# Values estimated by a neural network

Crystal & Space group & System & Theory & Remark & Result \\
\hline
Mn2Ca5SiO9 & Cm, No. 8 & - & ML-r2SCAN+U & - & energetic preference for ferromagnetism over the lowest-lying alternative ordering -31 meV per magnetic atom \\
CaAu2(SO4)4 & P42/mcm & - & ML-r²SCAN & - & electronic zero-frequency reflectivity R(0) 0.075 \\
Hg2TiS4 & Pnma & interstitial S, in the growth that favours it most & ML-r2SCAN+rVV10 with HSE06 band edges & further charges may be stable & charge-state 0 formation energy (EF at the VB maximum) 0.93 eV \\
gallium antimonide/GaAs1−xSbx (x = 0.125) heterostructure, pseudomorphic on In0.9375Ga0.0625P(001) & - & - & ML-HSE06+SOC & - & estimated band gap Eg of the second layer 0.618 eV \\
NbTiGe4 & R3m, No. 160 & - & ML-r²SCAN & - & density of electronic states at εF 0.352 per eV per atom \\
BiPd2Sb & Pbcm, No. 57 & - & ML-r²SCAN & - & ΔEf with SOC -0.31 eV/atom \\
FeMgPO4 & Pnma, No. 62 & - & ML-r2SCAN+U & - & largest magnetic moment from the spin density integrated over an atomic sphere 3.52 μB \\
InRuPr2O & R-3m, No. 166 & - & ML-r²SCAN & - & R_min at the reflectivity dip 45.8 % \\
Ge1−xSnx (x = 0.0625)/InxAl1−xAs (x = 0.25) heterostructure, pseudomorphic on In0.6875Ga0.3125P(001) & - & - & ML-HSE06+SOC & - & estimated band gap Eg of the second layer 1.93 eV \\
MoO2Cl2 & Pmm2 & - & ML-r2SCAN+rVV10 & - & electron effective mass for density of states calculations 3.4 m0 \\
Mg8B5N10Br & Imma, No. 74 & - & ML-r2SCAN shifted to the HSE06 gap & - & optical anisotropy Δn in the long-wavelength limit 0.091 \\
InZn2Ge & P21/m, No. 11 & - & ML-r²SCAN & - & unscreened Drude plasma energy 6.64 eV \\
MoWNi2O8 & P-1, No. 2 & - & ML-r²SCAN & - & Young's modulus 170 GPa \\
Np3K4Si4O17 & C2/m, No. 12 & - & ML-r²SCAN & - & density of states effective mass of holes 9.1 m0 \\
Ta5Al2Y & Immm, No. 71 & - & ML-r²SCAN & - & elastic tensor component C33 219 GPa \\
TaMg2N3 & Cmc21, No. 36 & - & ML-HSE06 & - & αel 10.6 Å³ per formula unit \\